Task: estimate the ML-DFT (r2SCAN) result for a KSbSe₂(010) slab (space group C2/c).
Answer: surface energy 0.14 J/m2

Q: What does ML-DFT (r2SCAN) give for Mo and Si on each other's sites in Mo9NiSi6 (space group Cm) (charge: 0)?
A: The energy to exchange two nearby atoms is 1.99 eV.

Task: estimate the ML-hybrid DFT (HSE06) result for SrCo₂(PO₄)₂·2H₂O (space group C2/m).
Answer: estimated band gap 4.81 eV

Q: What does ML-DFT (r2SCAN) give for the (331) surface of PtAlSi (space group F-43m)?
A: The surface energy is 1.47 J/m2.

Task: estimate the ML-HSE06 on a learned potential's paths result for vacancy-mediated sulfur self-diffusion in zinc blende magnesium sulfide (ion charge: -2, path: the easiest).
Answer: migration barrier 1.41 eV

Task: estimate the ML-DFT (r2SCAN) result for AgCuMgSnTe4 (space group I-4).
Answer: electronic permittivity 11.3

Q: What does ML-r²SCAN+rVV10 give for amorphous Si₀.₈₁Al₀.₁₉O₀.₄₁N (remark: a learned potential made the glass)?
A: The formation energy is -1.60 eV/atom.

Task: estimate the ML-DFT (r2SCAN) result for a hafnium disilicide(010) slab (space group Cmcm).
Answer: work function 4.25 eV

Task: estimate the ML-DFT (r2SCAN) result for Sr₂PdY (space group I4/mmm).
Answer: plasma frequency 2.75 eV

Q: What does ML-hybrid DFT (HSE06) give for ThSrCl₆ (space group C2)?
A: The electronic permittivity is 2.94.

Q: What does ML-r²SCAN with HSE06's shift give for amorphous Si71B16Al8Ti5 oxide (remark: a learned potential made the glass; this method failed a lab check)?
A: The estimated Tauc gap is 5.06 eV.

Task: estimate the ML-DFT (r2SCAN) result for Ti4NbRu3 (space group Pmmm).
Answer: plasma frequency 4.97 eV

Q: What does ML-DFT (r2SCAN) give for Na₁₅Al₂₅Cu₆Ge₁₁Pd₂₁ (space group P4/mmm)?
A: The shear modulus is 28.9 GPa.

Task: estimate the ML-hybrid DFT (HSE06) result for a tin-for-vanadium substitution in V₃AlO₉ (space group C2/c) (remark: further charges may be stable).
Answer: transition level above valence band (0/-1) 1.70 eV

Task: estimate the ML-r²SCAN+rVV10 result for AuAg₂YCs₄F₁₂ (space group C2/c).
Answer: shear modulus 12.5 GPa

Task: estimate the ML-DFT (r2SCAN) result for Pb₃Cd₂Al₄ (space group Immm).
Answer: shear modulus 11.4 GPa

Task: estimate the ML-hybrid DFT (HSE06) result for ZrScCoO₅ (space group Cc).
Answer: estimated band gap 3.35 eV

Task: estimate the ML-r²SCAN+rVV10 result for an AlGaAg₂S₄(102) slab (space group I4̄).
Answer: surface energy 0.68 J/m2

Task: estimate the ML-r²SCAN+rVV10 result for the V-terminated V₃Si (111)–Ag (111) interface (remark: this method failed a lab check).
Answer: work of separation 2.55 J/m²

Q: What does ML-r²SCAN+U give for SnTi₃Mn₂O₁₂ (space group Cmmm)?
A: The formation energy is -2.58 eV/atom.

Task: estimate the ML-hybrid DFT (HSE06) result for Pu₄Er₄Na₅O₁₆F (space group I4̄).
Answer: electronic permittivity 3.71

Q: What does ML-DFT (r2SCAN) give for amorphous Sb20S20Te60 (remark: a learned potential made the glass)?
A: The static dielectric constant is 35.7.

Task: estimate the ML-DFT (r2SCAN) result for a neutral vacant sulfur site in NbAg₃S₄ (space group P4̄3m) (S-rich).
Answer: formation energy 2.52 eV

Q: What does ML-r²SCAN+rVV10 give for V₇Sr₇K₇TeSe₃₀ (space group P2₁/m) (at 300 K)?
A: The isotopically pure lattice thermal conductivity is 0.37 W/(m K).

Q: What does ML-r²SCAN+rVV10 with HSE06 band edges give for orthorhombic GeS (100) with a perovskite KMgH₃ (110) overlayer?
A: The valence offset (film less substrate) is -1.56 eV.

Q: What does ML-RPBE give for a GaPd(011) slab (space group Pnma)?
A: The work function is 4.18 eV.

Q: What does ML-r²SCAN with HSE06 band edges give for interstitial O in SrO (space group Fm-3m) (in the growth that favours it most) (remark: further charges may be stable)?
A: The formation energy with Fermi level in mid gap is 1.77 eV.

Q: What does ML-DFT (r2SCAN) give for La2GaSiRh2 (space group C2/c)?
A: The estimated band gap is 0.00 eV.

Q: What does ML-DFT (r2SCAN) give for paired Ge-on-Si and Si-on-Ge antisites in GeSi₃ (space group P4̄m2) (charge: 0)?
A: The energy to exchange two nearby atoms is -0.04 eV.

Task: estimate the ML-r²SCAN+rVV10 result for a film of hexagonal InN (112̄0) on cubic ZnGa₂O₄ (111) (remark: this method failed a lab check).
Answer: work of separation 2.21 J/m²

Task: estimate the ML-r²SCAN+rVV10 with HSE06 band edges result for 1L-arsenene/NiSi₂ (111) (remark: this method failed a lab check).
Answer: electron barrier 0.75 eV

Task: estimate the ML-r²SCAN+rVV10 result for InGa3Sn (space group P-1).
Answer: formation energy 0.08 eV/atom